Calculated results with some random noise added

When a F_O substitution paired with substitutional Ti on the Hf sublattice in hafnon, HfSiO4 is calculated with approximate HSE06 (remark: some electrons of F_O–Ti_Hf(-4) may be the host's own; the host may rearrange around F_O(-1)), the binding energy (positive if they attract) (Fermi level at the conduction band's bottom) is -0.73 eV.

When the 1NN complex of Li occupying one Al site with Ge occupying one Al site in 2H-AlN is calculated with approximate HSE06, the binding energy (positive if they attract) (between neutral defects) is 4.34 eV.

We ran approximate HSE06 on the As_N-Li_i complex in wurtzite GaN and found that its binding energy for As_N(+1) + Li_i(+1) → As_N–Li_i(+2) is -0.24 eV.

When the C_O-Si_Zr pair in monoclinic ZrO2 is calculated with approximate HSE06 (remark: the host may rearrange around C_O(+4)), the energy lowering upon pairing, C_O(+4) + Si_Zr(0) → C_O–Si_Zr(+4) is 2.81 eV.

We ran approximate HSE06 on the first-neighbour pair formed by one Te atom in place of a host Sb atom and Zn occupying one Ga site in zinc-blende GaSb and found that its binding energy, neutral complex from neutral partners is 0.71 eV.

When one H atom in an interstitial position next to the N monovacancy in cubic BN is calculated with approximate HSE06 (remark: v_N–H_i(-1) can rearrange into a lower defect; v_N–H_i can rearrange into a lower defect; v_N can rearrange into a lower defect), the reaction energy gain for v_N(0) + H_i(-1) → v_N–H_i(-1) is 4.35 eV.

When a vacancy of O next to a vacancy of O in rock-salt MgO is calculated with approximate HSE06, the fixed-charge binding energy for v_O(+1) + v_O(+2) → v_O–v_O(+3) is -0.36 eV.

We ran approximate HSE06 on a nearest-neighbor pair of a Sc atom occupying a Si site and C on the Si site in 4H-SiC and found that its binding energy of the pair in charge state 0 is 1.02 eV.